an ML model of the study of a defect (r2SCAN, against HSE06's band edges) gives hydrogen in an interstitial position in Cu₂CdGeSeS₃ [Cm] (remark: further charges may be stable) a defect formation energy (DFE) with EF at the center of the band gap, under defect-favoring growth conditions of 1.57 eV.
ML-r2SCAN+rVV10 predicts that CaCuZn₃ (010) [Cmcm] has an E_surf of 1.10 J m-2.